Surrogate-model predictions

zincite (zinc monoxide), copper–copper defect pair (Cu_Zn–Cu_Zn) by estimated hybrid DFT (HSE06) => E_bind for Cu_Zn× + Cu_Zn× + e⁻ → (Cu_Zn–Cu_Zn)′ (positive = bound) 0.22 eV
germanium-I, lithium in an interstitial position next to vanadium in an interstitial position by estimated hybrid DFT (HSE06) => E_bind for Liᵢ• + vanadiumᵢ× → (Liᵢ–vanadiumᵢ)• (positive = bound) 0.38 eV
β-trisilicon tetranitride in No. 176, magnesium–tin defect pair (Mg_Si–Sn_Si) by surrogate hybrid DFT (HSE06) => E_bind for Mg_Si× + Sn_Si× → (Mg_Si–Sn_Si)× (positive = bound) 0.33 eV
diamond cubic Si in Fd-3m, interstitial K next to interstitial Ni by estimated hybrid DFT (HSE06) => E_bind for neutral defects (positive = bound) 0.04 eV
cubic BAs in F-43m, Be on B's site next to Mn on B's site by ML-predicted hybrid DFT (HSE06) => E_bind for Be_B′ + Mn_B× → (Be_B–Mn_B)′ (positive = bound) 0.07 eV
monoclinic hafnium dioxide, oxygen vacancy next to vanadium in an interstitial position by surrogate hybrid DFT (HSE06) => E_bind for Fermi level at the host's own trapped hole's level (positive = bound) -0.99 eV
monoclinic zirconium oxide, hafnium–indium defect pair (Hf_Zr–In_Zr) by surrogate hybrid DFT (HSE06) => E_bind for Fermi level at the host's own trapped hole's level (positive = bound) -0.02 eV
α-aluminium oxide in No. 167, strontium–oxygen defect pair (Sr_Al–Oᵢ) by ML-estimated hybrid DFT (HSE06) => E_bind for Fermi level in the middle of the gap (positive = bound) 0.75 eV
monoclinic gallia, rhenium–vacancy defect pair (Re_Ga–V_O) by surrogate hybrid DFT (HSE06) => E_bind for Re_Ga• + V_O× → (Re_Ga–V_O)• (positive = bound) 0.19 eV
zinc-blende ZnSe in F-43m, interstitial Fe next to interstitial H by ML-predicted hybrid DFT (HSE06) => E_bind for Feᵢ•• + Hᵢ• → (Feᵢ–Hᵢ)••• (positive = bound) -0.63 eV
InGaZnO₄ (indium gallium zinc oxide) in No. 10, germanium–scandium defect pair (Ge_Zn–Sc_Zn), ordered alloy structure by ML-estimated hybrid DFT (HSE06) => E_bind for Ge_Zn•• + Sc_Zn• + 2 e⁻ → (Ge_Zn–Sc_Zn)• (positive = bound) -0.55 eV
sinoite (disilicon dinitride oxide), vacancy–cobalt defect pair (V_O–Coᵢ) by ML-predicted hybrid DFT (HSE06) => E_bind for V_O× + Coᵢ• → (V_O–Coᵢ)• (positive = bound) 0.8 eV
cubic yttrium(III) oxide, lithium substituting for yttrium next to vanadium in an interstitial position by estimated hybrid DFT (HSE06) => E_bind for Li_Y′′ + vanadiumᵢ•• → (Li_Y–vanadiumᵢ)× (positive = bound) 2.19 eV
zircon (ZrSiO₄), rhenium–strontium defect pair (Re_Zr–Sr_Zr) by ML-hybrid DFT (HSE06) => E_bind for neutral defects (positive = bound) 5.94 eV
HfSiO4 in I41/amd, Al on Hf's site next to W on Si's site by surrogate hybrid DFT (HSE06) => E_bind for Fermi level at the valence band maximum (positive = bound) 0.01 eV
c-indium sesquioxide, nitrogen–sulfur defect pair (N_O–S_O) by ML-hybrid DFT (HSE06) => E_bind for N_O′ + S_O× → (N_O–S_O)′ (positive = bound) 0.15 eV
wurtzite aluminium nitride in No. 186, hydrogen–nitrogen defect pair (Hᵢ–Nᵢ) by ML-estimated hybrid DFT (HSE06) => E_bind for Hᵢ• + Nᵢ× → (Hᵢ–Nᵢ)• (positive = bound) 1.19 eV
rhombohedral perovskite lanthanum aluminum oxide, silver–carbon defect pair (Ag_Al–C_O) by estimated hybrid DFT (HSE06) => E_bind for Ag_Al′′ + C_O′′ → (Ag_Al–C_O)′′′′ (positive = bound) -0.7 eV
C in Fd-3m, Se on C's site next to Si on C's site by surrogate hybrid DFT (HSE06) => E_bind for Se_C•• + Si_C× → (Se_C–Si_C)•• (positive = bound) -0.85 eV
zinc-blende gallium monoarsenide, indium–strontium defect pair (In_Ga–Sr_Ga) by ML-estimated hybrid DFT (HSE06) => E_bind for neutral defects (positive = bound) 0.02 eV
h-boron nitride in No. 194, yttrium–vacancy defect pair (Y_B–V_B) by ML-predicted hybrid DFT (HSE06) => E_bind for Y_B× + V_B′′′ → (Y_B–V_B)′′′ (positive = bound) 2.46 eV
2H-tungsten(IV) selenide in No. 194, boron–beryllium defect pair (B_W–Be_W) by surrogate hybrid DFT (HSE06) => E_bind for B_W′′ + Be_W′′ → (B_W–Be_W)′′′′ (positive = bound) -1.2 eV
4H-carborundum, palladium–zinc defect pair (Pd_C–Zn_C) by ML-hybrid DFT (HSE06) => E_bind for Pd_C• + Zn_C′ → (Pd_C–Zn_C)× (positive = bound) 1.63 eV
rutile tin(IV) oxide, fluorine–iron defect pair (Fᵢ–Feᵢ) by ML-hybrid DFT (HSE06) => E_bind for Fᵢ× + Feᵢ••• → (Fᵢ–Feᵢ)••• (positive = bound) 0.46 eV